Machine-learning estimates, not calculations

Pbcn W2C(101) on Fm-3m InTe(110) by estimated r2SCAN+rVV10 -> interfacial work of separation 2.25 J/m2
YbIn(111)/SrSn(010) interface by estimated r2SCAN+rVV10 -> interfacial work of separation 1.18 J/m2
Fm-3m NiSi2(110) on F-43m AlP(100) by estimated r2SCAN+rVV10 (remark: this method failed a lab check: work of separation) -> interfacial work of separation 1.57 J/m2
R-3m RbHoS2(0001) on I222 Ag2BaSnS4(100) by estimated r2SCAN+rVV10 -> interfacial work of separation 0.26 J/m2
t-HfO2(100)/B(11-20) interface by estimated r2SCAN+rVV10 -> interfacial work of separation 2.56 J/m2
NbIr(101)/CuBSe2(101) interface by estimated r2SCAN+rVV10 (remark: this method failed a lab check: work of separation) -> interfacial work of separation 2.35 J/m2
Ta(110) bonded to MgF2(101) (rutile type) by estimated r2SCAN+rVV10 (remark: this method failed a lab check: a work of adhesion's change between two substrates) -> interfacial work of separation 0.94 J/m2
Mo3B2(100)/AlF3(01-12) interface by estimated r2SCAN+rVV10 (remark: this method failed a lab check: work of separation) -> interfacial work of separation 0.8 J/m2
P63/mmc NiSb(10-10) on Fm-3m HoS(100) by estimated r2SCAN+rVV10 -> interfacial work of separation 1.23 J/m2
V2C(110)/LiOH(001) interface by estimated r2SCAN+rVV10 (remark: this method failed a lab check: work of separation) -> interfacial work of separation 1.13 J/m2
IrGe(001)/Y3Ge5(001) interface by estimated r2SCAN+rVV10 -> interfacial work of separation 2.43 J/m2
P-3m1 TiSe2(0001) on I41md NbAs(101) by estimated r2SCAN+rVV10 -> interfacial work of separation 0.76 J/m2